Estimates, from a fitted model

Table 1. Selected properties of YHo2NbO7. ML-estimated Poisson ratio: 0.25